These calculated values have been blurred a little, so none is exact

At the approximate DFT-HSE06 level, the Sb-vacancy pair (Sb_Si–V_Si) in Si (silicon) (remark: the host may rearrange around v_Si(-2)) shows a binding energy (positive if bound) for Sb_Si^• + V_Si′′ + e⁻ -> (Sb_Si–V_Si)′′ of 1.52 eV.
At the approximate DFT-HSE06 level, the Nb-O pair (Nb_Zr–O_i) in monoclinic zirconium dioxide shows a binding energy (positive if bound) for Nb_Zr^• + O_i^• -> (Nb_Zr–O_i)^•• of 0.13 eV.
According to approximate DFT-HSE06, the Mg-S pair (Mg_Ga–S_P) in GaP (gallium(III) phosphide) has a binding energy (positive if bound) for neutral pair from neutral constituents of 2.99 eV.
At the approximate DFT-HSE06 level, the F-Ga pair (F_O–Ga_Mg) in MgO (magnesia) shows a binding energy (positive if bound) for neutral pair from neutral constituents of 2.7 eV.
At the approximate DFT-HSE06 level, the Al-vacancy pair (Al_Si–V_Si) in 3C-silicon carbide in F-43m (remark: Al_Si–v_Si(+1) can rearrange into a lower defect; Al_Si–v_Si can rearrange into a lower defect; Al_Si(0) may not be converged; v_Si(+1) can rearrange into a lower defect; v_Si can rearrange into a lower defect) shows a binding energy (positive if bound) for Al_Si^× + V_Si^• -> (Al_Si–V_Si)^• of 0.29 eV.
According to approximate DFT-HSE06, the O-P pair (O_N–P_Si) in β-silicon nitride (remark: the host may rearrange around O_N(-1)) has a binding energy (positive if bound) for O_N′ + P_Si^• -> (O_N–P_Si)^× of 2.93 eV.
At the approximate DFT-HSE06 level, the Hf-Zn pair (Hf_Al–Zn_Al) in alpha-aluminum oxide shows a binding energy (positive if bound) for Fermi level in the middle of the gap of 0.9 eV.
At the approximate DFT-HSE06 level, the B-Hf pair (B_Si–Hf_Si) in quartz (silicon dioxide) in P3_221 shows a binding energy (positive if bound) for B_Si^× + Hf_Si^× -> (B_Si–Hf_Si)^× of 0.66 eV.
According to approximate DFT-HSE06, the vacancy-vacancy pair (V_O–V_O) in rutile stannic oxide in P4_2/mnm has a binding energy (positive if bound) for V_O^• + V_O^• -> (V_O–V_O)^•• of 1.73 eV.
According to approximate DFT-HSE06, the Zn-vacancy pair (Zn_Al–V_N) in AlN (aluminum nitride) has a binding energy (positive if bound) for neutral pair from neutral constituents of 4.36 eV.
At the approximate DFT-HSE06 level, the N-Ta pair (N_O–Ta_Hf) in HfO2 (hafnia) in Pca2_1 shows a binding energy (positive if bound) for N_O^• + Ta_Hf^• -> (N_O–Ta_Hf)^•• of -0.19 eV.
According to approximate DFT-HSE06, Zn on Ga's site next to interstitial H in β-Ga2O3 in C2/m has a binding energy (positive if bound) for Fermi level at the host's own trapped hole's level of 0.07 eV.